Approximate values from a learned model (not first-principles results):

Crystal, Functional, Remark, E_c − E_F at the interface [eV]
HfN (100) [Fm-3m] contact on BeTe (100) [F-43m], ML-r2SCAN+rVV10 with HSE06 band edges, this method failed a lab check, 1.15
V (110) [Im-3m] contact on AlInN2 (010) [Pmc21] [wurtzite (10-10)], ML-r2SCAN+rVV10 with HSE06 band edges, this method failed a lab check, 0.32
Li (111) [Im-3m] contact on BInP2 (112) [P-4m2] [zincblende (110)], ML-r2SCAN+rVV10 with HSE06 band edges, this method failed a lab check, 0.57
Li (111) [Im-3m] contact on Si2CN4 (100) [Aea2], ML-r2SCAN+rVV10 with HSE06 band edges, this method failed a lab check, 2.15
Fe (100) [Im-3m] contact on BiPO4 (10-10) [P3121], ML-r2SCAN+rVV10 with HSE06 band edges, this method failed a lab check, 1.86
"ZrH2 (101) [I4/mmm] contact on RbTmO2 (10-14) [R-3m], fit 2", ML-r2SCAN+rVV10 with HSE06 band edges, this method failed a lab check; 4f levels left out, 1.35
Pb (100) [Fm-3m] contact on Ga2Te5 (100) [I4/m], ML-r2SCAN+rVV10 with HSE06 band edges, this method failed a lab check, 0.48
P21/m ZrTe3(001) on F-43m GaSb(110), ML-r2SCAN+rVV10 with HSE06 band edges, this method failed a lab check, 0.79